Estimated by a model fitted to DFT

monoclinic HfO2 (space group P21/c), nearest-neighbor pair of an extra, interstitial Li atom and Si at a Hf site
functional: ML-predicted HSE06
neutral complex dissociation energy: 1.8 eV

bixbyite In2O3, 1NN complex of a single C atom replacing In with O occupying one In site
functional: estimated HSE06
binding energy (positive if they attract) (between neutral defects): 2 eV

cubic diamond (C), first-neighbour pair formed by F occupying one C site and the As_C substitutional defect
functional: surrogate HSE06
binding energy for E_F pinned at mid-gap: 3.28 eV

rock-salt MgO, Ag replacing a Mg atom paired with Ga substituting for Mg
functional: ML-HSE06
charge-conserving binding energy for Ag_Mg(+1) + Ga_Mg(+1) → Ag_Mg–Ga_Mg(+2): -0.27 eV

4H-SiC, Cd dopant on a Si site complexed with a vanadium dopant on a Si site
functional: ML-estimated HSE06
binding energy (positive if they attract) (Cd_Si(0) + vanadium_Si(+1) → Cd_Si–vanadium_Si(+1)): 0.48 eV

theta-Al2O3 (space group C2/m), substitutional fluorine on the oxygen sublattice paired with sulfur replacing an oxygen atom
functional: estimated HSE06
binding energy for E_F pinned at the conduction band's bottom: 0.78 eV

HfZrO4 (space group Pc), 1NN complex of the Sr-on-Hf substitution with As substituting for O, an ordered alloy
functional: ML-HSE06
reaction energy gain for As_O(+5) + Sr_Hf(-2) → As_O–Sr_Hf(+3): 2.45 eV

HfSiO4 (space group I41/amd), N-on-O substitution next to the Te_O substitutional defect
functional: ML-HSE06
pair binding energy at total charge +5: 1.08 eV

monoclinic ZrO2 (space group P21/c), one W atom in place of a host Zr atom with substitutional Cd on the Zr site as its nearest neighbour
functional: surrogate HSE06
energy lowering upon pairing, Cd_Zr(-2) + W_Zr(+2) → Cd_Zr–W_Zr(0): 1.14 eV

rhombohedral LaAlO3 (space group R-3c), empty O lattice site adjacent to I substituting for O
functional: surrogate HSE06
binding energy associated with I_O(+1) + v_O(0) → I_O–v_O(+1): 0.72 eV

cubic Sc2O3 (space group Ia-3), Mo at a Sc site paired with Na in place of one Sc atom
functional: ML-HSE06
binding energy (positive if they attract) (Mo_Sc(-1) + Na_Sc(-2) → Mo_Sc–Na_Sc(-3)): -0.43 eV

silicon, Pt at a site normally held by Si in the first coordination shell of interstitial N
functional: estimated HSE06
association energy for Pt_Si(-1) + N_i(0) → Pt_Si–N_i(-1): 1.62 eV

zinc-blende GaP, Be on Ga's site next to Nb on Ga's site
functional: surrogate HSE06
binding energy of the 0 complex: 0.39 eV

hexagonal La2O3, complex of As at a La site and Re on the La site
functional: ML-predicted HSE06
association energy for As_La(+2) + Re_La(+3) → As_La–Re_La(+5): 0.06 eV

rutile GeO2, Sr on the Ge site next to a Co_i interstitial
functional: surrogate HSE06
complex binding energy with E_F at the conduction band's bottom: 1.18 eV

β-Ga2O3, substitutional Cl on the O sublattice beside As substituting for Ga
functional: estimated HSE06
binding energy (positive if they attract) (As_Ga(+2) + Cl_O(+1) → As_Ga–Cl_O(+3)): -1.03 eV

2H-WS2, single P atom replacing W in the first coordination shell of B at a site normally held by W
functional: estimated HSE06
E_B (neutral): 0.46 eV

wurtzite AlN, C on N's site next to Sn on Al's site
functional: estimated HSE06
defect-pair binding energy for C_N(+3) + Sn_Al(+1) → C_N–Sn_Al(+4): -0.3 eV

germanium, complex of S at a Ge site and Te in place of one Ge atom
functional: surrogate HSE06
fixed-charge binding energy for S_Ge(0) + Te_Ge(+2) → S_Ge–Te_Ge(+2): 1.47 eV

cubic BN, nearest-neighbor pair of a missing B atom and F substituting for N
functional: ML-predicted HSE06
binding energy (positive if they attract) (F_N(+1) + v_B(-2) → F_N–v_B(-1)): 5.38 eV

Cu2O (space group Pn-3m), K at an interstitial site in the first coordination shell of Ca occupying one Cu site
functional: estimated HSE06
binding energy of the +2 complex: -0.34 eV

InGaZnO4 (space group P2/m), Mg at a site normally held by Zn next to substitutional S on the O site, an ordered alloy
functional: ML-predicted HSE06
binding energy (positive if they attract) (Fermi level at the conduction band's bottom): -0.2 eV

zinc-blende ZnSe (space group F-43m), Ca atom occupying a Zn site paired with a Ni_i interstitial
functional: ML-HSE06
stabilization energy of the pair in Ca_Zn(0) + Ni_i(+1) → Ca_Zn–Ni_i(+1): 0.17 eV

zinc-blende InP, Cd substituting for In next to substitutional La on the In sublattice
functional: ML-estimated HSE06
Fermi-level-dependent binding energy at the conduction band's bottom: 0.03 eV